formula & functional & remark & electron barrier height [eV] \\
\hline
Ta$_{2}$C(10$\bar{1}$0)/Li$_{2}$Se(110) contact & ML-r2SCAN+rVV10 with HSE06 band edges & this method failed a lab check & 0.97 \\